Calculated results with some random noise added

When the complex formed by a sulfur substitutional on carbon and a vanadium substitutional on silicon in 4H-SiC (P6_3mc) is calculated with approximate DFT-HSE06, the binding energy (S_C^2+ + vanadium_Si^- ⇌ (S_C–vanadium_Si)^+, energy released on pairing) is 2.19 eV.

When Ge on Zr's site next to Nb on Zr's site in monoclinic ZrO2 (P21/c) is calculated with approximate DFT-HSE06, the binding energy (Ge_Zr^2- + Nb_Zr^- ⇌ (Ge_Zr–Nb_Zr)^3-, energy released on pairing) is -0.82 eV.

We ran approximate DFT-HSE06 on Ga on Zn's site next to Zn on Ga's site in InGaZnO4 (P2/m) (an ordered alloy) and found that its binding energy (Fermi energy at mid-gap, energy released on pairing) is 0.7 eV.

When La on Hf's site next to W on Hf's site in monoclinic HfO2 (P21/c) is calculated with approximate DFT-HSE06, the binding energy (neutral defects, energy released on pairing) is 2.88 eV.

When the complex formed by an yttrium substitutional on hafnium and an yttrium substitutional on hafnium in monoclinic HfZrO4 (Pc) (an ordered alloy) is calculated with approximate DFT-HSE06 (remark: the host may rearrange around Y_Hf–Y_Hf(+1); the host may rearrange around Y_Hf(+1)), the binding energy (Y_Hf^0 + Y_Hf^+ ⇌ (Y_Hf–Y_Hf)^+, energy released on pairing) is -0.06 eV.

When the complex formed by a magnesium substitutional on aluminum and the aluminum vacancy in theta-Al2O3 is calculated with approximate DFT-HSE06 (remark: Mg_Al–v_Al(+2) can rearrange into a lower defect; the host may rearrange around Mg_Al–v_Al(+2); Mg_Al–v_Al can rearrange into a lower defect; the host may rearrange around v_Al(+1)), the binding energy (Mg_Al^+ + V_Al^+ ⇌ (Mg_Al–V_Al)^2+, energy released on pairing) is 0.8 eV.

When the complex formed by a magnesium substitutional on gallium and a sulfur substitutional on oxygen in monoclinic Ga2O3 is calculated with approximate DFT-HSE06, the binding energy (neutral defects, energy released on pairing) is 0.77 eV.

We ran approximate DFT-HSE06 on the complex formed by an oxygen substitutional on arsenic and a tellurium substitutional on arsenic in cubic AlAs (remark: the host may rearrange around O_As–Te_As(0)) and found that its binding energy (Fermi energy at mid-gap, energy released on pairing) is -0.02 eV.